1. RbKO in Pnma, K and Rb on each other's sites, charge: 0: ML-r2SCAN+rVV10 close anti-site pair energy 0.14 eV
2. TmLuCl6 in C2/c, Cl and Lu on each other's sites, charge: 0: ML-r2SCAN meta-GGA close anti-site pair energy 5.75 eV
3. Be4ZnPo5 in R3m, Zn–Be antisite pair, charge: 0: ML-r2SCAN meta-GGA close anti-site pair energy -0.15 eV
4. Ca3Ag8Ga3 in Immm, Ca and Ga on each other's sites, charge: 0: ML-r2SCAN meta-GGA close anti-site pair energy 1.17 eV
5. AsAl3 in R-3m, Al–As antisite pair, charge: 0: ML-r2SCAN meta-GGA close anti-site pair energy 1.34 eV
6. AgZnInS3 in Cm, Ag–Zn antisite pair, charge: 0: ML-r2SCAN+rVV10 close anti-site pair energy 0.12 eV
7. Na2USiO6 in C2/c, Si and Na on each other's sites, charge: 0: ML-r2SCAN meta-GGA close anti-site pair energy 3.80 eV
8. Ba2CaP2 in Ibam, P–Ca antisite pair, charge: 0: ML-r2SCAN meta-GGA close anti-site pair energy 3.81 eV
9. Cu2NiF6 in P-31m, Cu and Ni on each other's sites, charge: 0: ML-r2SCAN meta-GGA close anti-site pair energy 0.68 eV
10. La9S2 in Cmc21, La–S antisite pair, charge: 0: ML-r2SCAN meta-GGA close anti-site pair energy 2.13 eV
11. CaCr2N2 in I4/mmm, N and Cr on each other's sites, charge: 0: ML-r2SCAN meta-GGA close anti-site pair energy 6.97 eV
12. TlGeSe3 in P1, Tl–Ge antisite pair, charge: 0: ML-r2SCAN meta-GGA close anti-site pair energy 1.61 eV
13. Ba4Rb4N2S9 in Pbam, Rb–S antisite pair, charge: 0: ML-r2SCAN+rVV10 close anti-site pair energy 3.14 eV
14. Bi4GeTe7 in P-3m1, Ge–Bi antisite pair, charge: 0: ML-r2SCAN+rVV10 close anti-site pair energy 0.20 eV
15. Nb3P2 in P4/mbm, P–Nb antisite pair, charge: 0: ML-r2SCAN meta-GGA close anti-site pair energy 5.13 eV
16. La4Ti3O12 in I-43d, La and Ti on each other's sites, charge: 0: ML-r2SCAN meta-GGA close anti-site pair energy 2.78 eV